Machine-learning estimates, not calculations

According to ML-HSE06, the Fe_i-Hf_O associate in polar orthorhombic HfO2 in Pca2_1, no. 29 (remark: shallow levels aren't counted) has a transition level above valence band (+5/+4) of 2.66 eV.